Neural-network predictions for known or invented materials (not calculations).

Crystal; Space group; System; Functional; Remark; Result
melt-quenched amorphous Si0.63Sr0.37O1.63; -; -; ML-r²SCAN; a learned potential made the glass; energy of formation (E_form) -3.09 eV/atom
a-Zr0.34Ti0.32Ca0.18Ta0.16; -; -; ML-r²SCAN; a learned potential made the glass; formation energy relative to the pure elements 0.27 eV/atom
CoTiSb; F-43m; Fe(i) defect; ML-r²SCAN with HSE06 band edges; further charges may be stable; (+/0) level relative to the valence band maximum 1.17 eV
Cd3Sr3Si4O14; P1; -; ML-HSE; -; electronic part of the relative permittivity (ε_el) 2.92
Al2BaGe4(010) surface; Fmm2; -; ML-r²SCAN; -; vacuum work function 3.56 eV
NdGa2 (0001) [P6/mmm] contact on InPS4 (100) [I-4]; -; -; ML-r²SCAN+rVV10 with HSE06 band edges; "this method failed a lab check; 4f levels left out"; n-type SBH 1.36 eV
Ni3ZnGa8O16; P-4m2; -; ML-r²SCAN; -; estimated band-gap energy 1.89 eV
Ir3HgCuCrS8; F-43m; -; ML-r²SCAN; -; plasma energy 1.27 eV
ScN; F-43m; N vacancy; ML-HSE; further charges may be stable; (+/0) level relative to the valence band maximum 2.95 eV
BaCo in contact with amorphous ZrO2; -; -; ML-r²SCAN; a learned potential made the glass; unrelaxed W_sep 2.47 J/m^2
KPrSe2; R-3m; -; ML-G0W0 with spin-orbit coupling; 4f levels left out; estimated band-gap energy 3.21 eV
Cr4Si4O13; P-1; -; ML-HSE; -; electronic part of the relative permittivity (ε_el) 3.18